# Learned estimates of DFT results for materials that may not exist

Ba$_{5}$H$_{4}$ [#129]
functional: ML-r²SCAN+rVV10
incompressibility: 16 GPa